{"formula": "YAu on AlSb(001)", "xc": "ML-DFT (r2SCAN)", "energy per unit interface area [J m-2]": -0.02}
{"formula": "InGaP2 (110)/Cr3Ge interface", "xc": "ML-DFT (r2SCAN)", "energy per unit interface area [J m-2]": 1.55}
{"formula": "indium arsenide (100)/Y5Si3 interface", "xc": "ML-DFT (r2SCAN)", "energy per unit interface area [J m-2]": -1.13}
{"formula": "Ga2AsSb (001)/lanthanum dicarbide interface", "xc": "ML-DFT (r2SCAN)", "energy per unit interface area [J m-2]": -0.44}
{"formula": "SiGe (110)/gallium interface", "xc": "ML-DFT (r2SCAN)", "energy per unit interface area [J m-2]": 0.71}
{"formula": "AlGaSb2 (001)/lead interface", "xc": "ML-DFT (r2SCAN)", "energy per unit interface area [J m-2]": 0.45}
{"formula": "gallium nitride (0001)/ScIr interface", "xc": "ML-DFT (r2SCAN)", "energy per unit interface area [J m-2]": 1.30}
{"formula": "6H-SiC (0001)/La5Si3 interface", "xc": "ML-DFT (r2SCAN)", "energy per unit interface area [J m-2]": 1.51}
{"formula": "zinc oxide (0001)/pentatitanium trisilicide interface", "xc": "ML-DFT (r2SCAN)", "energy per unit interface area [J m-2]": -2.02}
{"formula": "indium arsenide (110)/PtCoO2 interface", "xc": "ML-DFT (r2SCAN)", "energy per unit interface area [J m-2]": -1.33}
{"formula": "c-BN (110)/ScNi2 interface", "xc": "ML-DFT (r2SCAN)", "energy per unit interface area [J m-2]": 3.14}
{"formula": "β-Ga2O3 (001)/Gd3Si5 interface", "xc": "ML-DFT (r2SCAN)", "energy per unit interface area [J m-2]": -2.11}
{"formula": "gallium phosphide (100)/strontium monogermanide interface", "xc": "ML-DFT (r2SCAN)", "energy per unit interface area [J m-2]": -0.10}
{"formula": "gallium nitride (10-10)/copper(II) sulfide interface", "xc": "ML-DFT (r2SCAN)", "energy per unit interface area [J m-2]": 1.54}
{"formula": "aluminum nitride (000-1)/tungsten monoboride interface", "xc": "ML-DFT (r2SCAN)", "energy per unit interface area [J m-2]": 2.80}
{"formula": "indium phosphide (110)/Zr2Ni interface", "xc": "ML-DFT (r2SCAN)", "energy per unit interface area [J m-2]": -1.13}